Surrogate-model predictions

crystal; theory; remark; W_sep [J m-2]
AuZn (110) grown on TiN (100); ML-r2SCAN+rVV10; -; 1.45
Ac (110) grown on InP (110); ML-r2SCAN+rVV10; this method failed a lab check: work of separation; 2.17